- intermetallic ScMgAl (space group No. 74): ML-r2SCAN rms Fermi velocity 4.28 ×10⁵ m/s
- KCo4B4 (potassium cobalt boride) (space group No. 86): ML-r2SCAN size of the spin polarisation at Fermi level 0.3 %
- Nd2MgSe4 (neodymium magnesium selenide) (space group No. 227): ML-HSE06 (remark: 4f levels left out) predicted least direct gap 1.96 eV
- LaMnGe3 (lanthanum manganese germanide) (space group No. 107): ML-r2SCAN widest phonon gap 7 cm-1
- NiIr5S8 (nickel iridium sulfide) (space group No. 216): ML-r2SCAN interband ε2 (0.75 eV) 28.5
- TcMoO5 (technetium molybdenum oxide) (space group No. 54): ML-r²SCAN+U shifted to the HSE06 gap direct absorption at 589 nm 11.2 per μm
- intermetallic Au3Sn (space group No. 63): ML-r2SCAN interband ε2 (1.25 eV) 42.2
- intermetallic Ba2Ni2In (space group No. 71): ML-r2SCAN least unscreened plasma energy over polarisations 2.09 eV